A fitted model's guesses for materials that may not exist (not calculations):

Within ML-r2SCAN+rVV10, C12H14N6Pt (space group P-1, No. 2) is found to have a hole mass of 4.4 m_e.
Within ML-r2SCAN, Ag1 Se7 Si1 Tb3 (space group P6_3, No. 173) is found to have a hole mass of 1.03 m_e.